Estimates, from a fitted model

Columns: ML-estimated thermal conductivity λ [W/m·K]; ML-estimated Debye temperature Θ_D [kelvin]
BiLu3O6 = 1.92 340
Tl4V2Mo3Se14S3 = 0.66 150
Cu0.88Ni0.12SeO3 = 2.18 340
Ba2As3Ga2 = 1.26 230
Na2CuO2 = 4.21 410
Sn0.95V0.05S2 = 3.50 230
CaFe0.006Co0.014SiN2O0.03 = 8.2 690
DyMn3IO4 = 2.22 290
LiLa2AgS4 = 1.23 280
GdTeS [Pnma] = 1.92 230
Na4Ge2Sb2Se9 = 0.71 180
CuAsBr2 = 1.30 170
Sc0.38Yb1.62Si2O7 = 3.91 510
BaGe2Se5 = 0.84 180
Ni2P2Gd = 22.2 370
Pb2SI2 = 0.419 120